1. Mg5Ag4Al (P4/mmm, tetragonal): ML-r2SCAN solar absorptance of an opaque sample 18 %